Estimates for ideal, clean interfaces

Crystal & Method & Remark & Result \\
\hline
I4$_1$/amd Sn (100)/I$\bar{4}$2d AgInS$_2$ (101) junction & surrogate r2SCAN+rVV10 & this method failed a lab check: work of separation & interface separation energy 0.7 J/m2 \\
Fm-3m SrF2(111) on P-3m1 Nd2O2Se(0001) & surrogate r2SCAN+rVV10 & - & interface separation energy 1.4 J/m2 \\
Pbam Ru$_5$Si$_3$ (010)/P4mm BaTiO$_3$ (100) junction & surrogate r2SCAN+rVV10 & this method failed a lab check: work of separation & interface separation energy 2 J/m2 \\
Cu3Au(111) on NbN(110) (rock salt structure) & surrogate r2SCAN+rVV10 & this method has passed no lab check, and failed one on pairs that react & work of interfacial separation per unit area 2.8 J/m2 \\